README: all listed values are machine-learned estimates of what the stated method would give and should not be cited as calculations or measurements. Some random noise has been added.

The table lists the ML-r2SCAN+rVV10 relaxed separation work for CuPd(110) on rutile-structured GeO₂(110) with Ti at 0.25 monolayer coverage where the two meet (remark: this method failed a lab check: a work of adhesion's change between two substrates) as 2.3 J/m².
Question: For ZrC(001) covered first with a sheet density of 1.1e15 N atoms per cm² and then with Cu(111) (remark: this method has passed no lab check, and failed one on pairs that react), what is the relaxed work of separation in ML-r2SCAN+rVV10? Answer: 1.6 J/m².
With ML-r2SCAN+rVV10, the relaxed work of separation for an interface holding an amount of B equivalent to 0.87 ML between Au(111) and NiGe(011) (remark: this method has passed no lab check, and failed one on pairs that react) is about 1.9 J/m².
In this work, the impurity-modified work of separation for an overlayer of Cu(111) on YF₃(010) with Si at 5.4 atoms per nm² at the buried interface (remark: this method failed a lab check: a work of adhesion's change between two substrates) at the ML-r2SCAN+rVV10 level is 0.41 J/m².
Within ML-r2SCAN+rVV10, the relaxed work of separation (cost per unit area of detaching the film, with the impurity on the more favourable face) for an overlayer of Na(110) on TaN-terminated ε-TaN-structured TaN(0001) with Cl at a dose of 2.1e14 cm^-2 at the buried interface (remark: this method has passed no lab check, and failed one on pairs that react) comes to about 2.03 J/m².
The short answer is that the ML-r2SCAN+rVV10 interfacial work of separation for an interface holding 8.3e14 atoms/cm² of B between RuAl(110) and VC(110) (remark: this method has passed no lab check, and failed one on pairs that react) is 3.9 J/m².
The predicted work of separation (relaxed separated slabs minus the joined interface, per unit area, with the impurity on its preferred side) for Ir(111) bonded to B-terminated VB₂(0001) with N at a dose of 7.4e14 cm^-2 in between (remark: this method has passed no lab check, and failed one on pairs that react), using ML-r2SCAN+rVV10, is about 1.9 J/m².
